Machine-learning estimates, not calculations

Crystal, Method, Remark, Interfacial work of separation [J/m2]
TaSb2(001) (C2/m)/LaAlO3(01-12) (R-3c) interface, ML-predicted r2SCAN+rVV10, this method failed a lab check: work of separation, 2.02
Bi2O2Se(103) (I4/mmm)/SrZrO3(110) (Pm-3m) interface, ML-predicted r2SCAN+rVV10, -, 1.3
Pt(111) (Fm-3m)/LaCuO3(10-14) (R-3c) interface, ML-predicted r2SCAN+rVV10, -, 2
Pm-3m ZrRu(110) on Fm-3m HfC(100), ML-predicted r2SCAN+rVV10, -, 2.96
Pm-3m RuAl(110) on Pnma Ni2Si(101), ML-predicted r2SCAN+rVV10, -, 4.41
Ca(111) on top of Mo2N(001) (anti-anatase type), ML-predicted r2SCAN+rVV10, "this method has passed no lab check, and failed one on pairs that react", 1.83
Fm-3m Cu(100) on Fm-3m Fe3Al(111), ML-predicted r2SCAN+rVV10, -, 3.07
I4/mmm NbPd3(001) on Pnma BiCuS2(001), ML-predicted r2SCAN+rVV10, this method failed a lab check: work of separation, 2.17
La(111) on top of YB-terminated YB2(11−21) (aluminium diboride type), ML-predicted r2SCAN+rVV10, "this method has passed no lab check, and failed one on pairs that react", 2.5
Ca3SnO(100) (Pm-3m)/CdTe(100) (F-43m) interface, ML-predicted r2SCAN+rVV10, -, 0.95
CuAu(110) (P4/mmm)/MgB2(0001) (P6/mmm) interface, ML-predicted r2SCAN+rVV10, -, 3.18
Imm2 Cu2SnTe3(010) on R-3m Sb(0001), ML-predicted r2SCAN+rVV10, -, 0.26
Pm-3m HoTl(100) on Cmcm Ta3N5(110), ML-predicted r2SCAN+rVV10, this method failed a lab check: work of separation, 3.01
TiSi2(001) (Cmcm)/TaRu(110) (P4/mmm) interface, ML-predicted r2SCAN+rVV10, -, 4.5
Ta3Al2C(100) (P4_132)/PtS(101) (P4_2/mmc) interface, ML-predicted r2SCAN+rVV10, this method failed a lab check: work of separation, 3.08
Os(10-11) (P6_3/mmc)/ZrO2(001) (P4_2/nmc) interface, ML-predicted r2SCAN+rVV10, this method failed a lab check: work of separation, 1.92
TiW(111) (Fd-3m) [bcc (111)]/Pd7Se2(001) (P2_1/c) interface, ML-predicted r2SCAN+rVV10, -, 5.08
CuPd(110) on top of SrVO3(110) (cubic perovskite type), ML-predicted r2SCAN+rVV10, "this method has passed no lab check, and failed one on pairs that react", 1.29
NdSb(100) (Fm-3m)/ScN(100) (Fm-3m) interface, ML-predicted r2SCAN+rVV10, this method failed a lab check: work of separation, 0.87
LaGa2(0001) (P6/mmm)/Ti3Al(10-10) (P6_3/mmc) interface, ML-predicted r2SCAN+rVV10, -, 3.39
P63mc Ru7B3(0001) on P-6m2 WN(0001), ML-predicted r2SCAN+rVV10, -, 6.69
Ta(110) (Im-3m)/PdCoO2(01-15) (R-3m) interface, ML-predicted r2SCAN+rVV10, -, 4.71
Fm-3m Al(111) on P63/mmc PtSb(10-11), ML-predicted r2SCAN+rVV10, -, 2.61
B6As(10-11) (R-3m)/Ar(110) (Fm-3m) interface, ML-predicted r2SCAN+rVV10, -, 0.21
Fm-3m Ir(110) on P-3m1 Nd2O2Se(01-11), ML-predicted r2SCAN+rVV10, this method failed a lab check: work of separation, 2.03
LiPb(10-11) (R-3m)/NaMgF3(101) (Pnma) interface, ML-predicted r2SCAN+rVV10, this method failed a lab check: work of separation, 0.75
Fm-3m YN(100) on F-43m ZnTe(110), ML-predicted r2SCAN+rVV10, -, 0.5
Pr2O3(0001) (P-3m1)/Sr2PdO3(001) (Immm) interface, ML-predicted r2SCAN+rVV10, -, 1.37
I4/mmm TiAl3(101) on Pnma Mg2SiO4(100), ML-predicted r2SCAN+rVV10, this method failed a lab check: work of separation, 1.25
HoHg(111) (Pm-3m)/CoSi2(111) (Fm-3m) interface, ML-predicted r2SCAN+rVV10, -, 2.8
LaSe(100) (Fm-3m)/Cr(100) (Im-3m) interface, ML-predicted r2SCAN+rVV10, -, 1.24
NbP(001) (I4_1md)/RuGa2(001) (Fddd) interface, ML-predicted r2SCAN+rVV10, this method failed a lab check: work of separation, 3.93